Crystal; Symmetry; Method; Resistivity at 300 K [μΩ cm]
intermetallic Mg3Au; No. 223; ML-r²SCAN; 10